Surrogate-model predictions

HfZrO4 (space group Pc), La on Hf's site next to Li on Zr's site, an ordered alloy / surrogate HSE06 / fixed-charge binding energy (q = -2): 0.68 eV
baddeleyite (ZrO2), C_Zr-In_Zr pair / surrogate HSE06 / binding energy (positive if they attract) (between neutral defects): 0.91 eV
2H-WS2 (space group P63/mmc), Cu replacing a W atom next to Ti replacing a W atom / ML-HSE06 / binding energy of the pair in charge state -2: 0.09 eV
monoclinic HfO2, single Na interstitial immediately neighbouring Ti occupying one Hf site / ML-predicted HSE06 / Fermi-level-dependent binding energy at the host's own trapped hole's level: 0.31 eV
zinc-blende GaAs (space group F-43m), single Li interstitial and the F_i defect side by side / surrogate HSE06 / binding energy with pair and constituents neutral: 1.79 eV
anatase (TiO2), complex of a Si atom occupying a Ti site and Ta replacing a Ti atom / estimated HSE06 / binding energy (positive if they attract) (between neutral defects): 0.06 eV
zinc-blende ZnS, F_S substitutional defect directly beside Ga on the Zn sublattice / estimated HSE06 / binding energy for F_S(-1) + Ga_Zn(+1) → F_S–Ga_Zn(0): 1.31 eV
diamond cubic Si, single Cl atom replacing Si immediately neighbouring As on the Si sublattice / estimated HSE06 / binding energy with pair and constituents neutral: 1.52 eV
wurtzite AlN, Ti on Al's site next to interstitial C / ML-HSE06 / binding energy (positive if they attract) (Fermi level at the valence band's top): -2.2 eV
rhombohedral LaAlO3 (space group R-3c), Be on Al's site next to Ti on La's site / surrogate HSE06 / fixed-charge binding energy for Be_Al(-1) + Ti_La(+1) → Be_Al–Ti_La(0): 0.39 eV
rutile GeO2, P substituting for O and the Ca-on-Ge substitution side by side / estimated HSE06 / binding energy (positive if they attract) (Ca_Ge(-2) + P_O(+1) → Ca_Ge–P_O(-1)): 1.15 eV
4H-SiC (space group P63mc), strontium atom occupying a carbon site paired with titanium replacing a silicon atom / ML-HSE06 / binding energy (attraction positive) for Sr_C(0) + Ti_Si(0) → Sr_C–Ti_Si(0): 1.35 eV
beta-Ga2O3, Ca on Ga's site next to interstitial Be / ML-predicted HSE06 / reaction energy gain for Ca_Ga(0) + Be_i(+2) → Ca_Ga–Be_i(+2): 0.54 eV
zircon-type HfSiO4, first-neighbour pair formed by La on the Hf sublattice and substitutional Se on the O site / ML-predicted HSE06 / pair binding energy for a Fermi level at the valence band's top: 1.33 eV
In0.5Ga0.5As, with In and Ga in alternate (001) planes (the real alloy is mostly random), Al_In-F_i pair / ML-predicted HSE06 / binding energy associated with Al_In(0) + F_i(-1) → Al_In–F_i(-1): 0.16 eV
α-Al2O3 (space group R-3c), nearest-neighbour pair of the C_Al substitutional defect and substitutional Ag on the Al site / ML-predicted HSE06 / binding energy, neutral complex from neutral partners: 4.93 eV